Machine-learning estimates, not calculations

We ran ML-predicted HSE06 on the germanium–fluorine complex (Ge$_{Si}$–F$_{i}$) in 3C-silicon carbide [No. 216] and found that its pairing energy (Ge$_{Si}^{0}$ + F$_{i}^{-}$ → (Ge$_{Si}$–F$_{i}$)$^{-}$, > 0 is attractive) is -0.02 eV.
When Al on Hf's site next to interstitial O in monoclinic HfO2 [P21/c] is calculated with ML-predicted HSE06 (remark: shallow levels aren't counted), the transition level ε(+/2+) measured from the VBM is 0.38 eV.